Neural-network predictions for real and hypothetical materials (not calculations)

Calculations on NaMgAlF6 (space group P-31c) with ML-HSE06 yield a refr. index of 1.360.
Calculations on In3Cu2PSe7 (space group P1) with ML-r²SCAN+SOC yield a spin-splitting parameter α of the conduction band of 0.1100 eV Å.
Calculations on As6Cs3N11 (space group P4132) with ML-r2SCAN yield a ΔE to next CB of 0.50 eV.
With ML-rev-vdW-DF2, we obtain for AlFO (space group Pmmn) a magnetic moment per atom of 0.000 Bohr magnetons per atom.
With ML-r2SCAN, we obtain for AuGe2NiY (space group I4/mmm) an imaginary part of the interband dielectric function at 2 eV of 16.2.
With ML-HSE06, we obtain for CMgNRe (space group P63mc) a predicted band-gap energy (incl. SOC) of 0.93 eV.
With ML-r2SCAN, we obtain for CsNO3 (space group R3c) a phonon free energy F_ph(298 K) of 33 meV/atom.
With ML-r2SCAN, we obtain for AlMgPd4Pt4 (space group P4/nmm) an ε_2 at 633 nm of 20.4.